Machine-learning estimates, not calculations

With ML-predicted HSE06, we obtain for the complex formed by a Cu interstitial and a S-on-O substitution in α-quartz GeO2 (space group P3_121) (remark: shallow levels aren't counted) an ε(3+/2+) − E_v of 0.48 eV.
Calculations on B on C's site next to interstitial N in C (space group Fd-3m) with ML-estimated HSE06 (remark: shallow levels aren't counted) yield an ε(0/-) − E_v of 3.06 eV.
Calculations on the complex formed by a Li interstitial and a Zn-on-Al substitution in alpha-Al2O3 with surrogate HSE06 (remark: shallow levels aren't counted) yield an ε(+/0) − E_v of 0.59 eV.
Calculations on the complex formed by interstitial O and a F-on-O substitution in baddeleyite (ZrO2) with estimated HSE06 (remark: shallow levels aren't counted) yield an ε(+/-) − E_v of 1.95 eV.